formula	space group	case	theory	result
TeSe2O6	P1	-	ML-r2SCAN+rVV10	conduction-band effective mass 1.10 m_0
YbIn2As2	R-3m	-	ML-r2SCAN+rVV10	ΔE_f -0.74 eV/atom
W (110)/ZnO (10−10)	-	-	ML-r2SCAN+rVV10 with HSE06 band edges	Schottky barrier to the conduction band -0.18 eV
K2MgBeP2	Ibam	potassium vacancy (V_K) diffusion, ion charge: 2, path: the easiest	ML-r2SCAN on a learned potential's paths	activation energy for migration 0.45 eV